Crystal  Symmetry  Theory  Work function [eV]
hexagonal Sb2Cu3Ge3(10-12) surface  P6_3/mcm  ML-r2SCAN+rVV10  4.58
tetragonal MgPt4Zn8(110) surface  I4/mmm  ML-r²SCAN  4.15
orthorhombic La3InSe2(013) surface  Immm  ML-r2SCAN+rVV10  3.02
tetragonal Ti2Si2SeS(001) surface  P4mm  ML-r²SCAN  5.10
orthorhombic AgGa6(001) surface  Ccce  ML-r²SCAN  4.27
cubic NbTc2As(210) surface  Fm-3m  ML-r2SCAN+rVV10  4.27
monoclinic Fe13Ga9(011) surface  C2/m  ML-r²SCAN  4.40
orthorhombic Sr5Ge10Te2Se3(010) surface  Cmcm  ML-r²SCAN  4.08